Estimates, from a fitted model

Columns: ML-estimated volume per atom [Å³]; ML-estimated formation enthalpy [eV atom⁻¹]
F4 Na3 Np1 O2 (C2/c) is 13.59 -3.14
Na6 O13 Sr1 U3 is 14.34 -2.87
CePo is 34.5 -1.43
Mo1 O13 S3 Th2 is 14.07 -2.35
K2 Pt3 Se6 U1 is 25.7 -0.89
Ca4 Ge3 Pu1 is 27.1 -0.72
uranium dialuminide is 19.94 -0.31
Cs1 O7 U1 V1 is 18.35 -2.74